Predictions of a model fitted to DFT for materials that may not exist:

In0.4375Ga0.5625As/In0.0625Al0.375Ga0.5625P on In0.25Al0.75As(001) was studied in ML-HSE06 + spin-orbit coupling, where its estimated E_g(In0.4375Ga0.5625As) equals 0.7 eV.